Estimates, from a fitted model

Columns: ML-estimated formation energy [eV/atom]; ML-estimated thermal conductivity [W/(m K)]; ML-estimated coefficient of linear thermal expansion [10⁻⁶/K]; ML-estimated bulk modulus K [GPa]; ML-estimated isotropic shear modulus [gigapascals]
orthorhombic P3Br5 (#62): -0.44 1.65 33.8 9.7 6.4
La2TbIO4: -3.5 2.65 13.5 68 31.6
Y3Cr5O12: -3.0 6.2 7.7 193 99
PrOF: -4.2 4.90 12.6 122 58
KIBr2: -1.1 0.57 46.4 10.0 4.19
Au2Gd4LuO13V: -2.8 1.89 8.2 142 57
BaSr6Fe2O10: -2.7 2.12 12.2 103 52
Cs2KLuF6: -3.6 1.22 27.3 34.5 17.7
SbS: -0.27 1.44 20.2 26.8 15.5
Zn2Ge3Cl10: -1.1 0.88 25.6 14.2 7.5
NdCo3Si3OF19: -3.2 1.86 14.5 52 30.1
Si2Se3: -0.51 3.64 16.2 18.8 11.0
CaMoH2O5: -2.1 2.36 15.3 48.9 24.8
In2Sn2Se7: -0.49 0.94 11.5 26.8 13.4
MnH2BrO5: -0.9 1.98 26.3 29.8 18.6
FeWH2O5: -1.6 2.02 12.7 60 28.1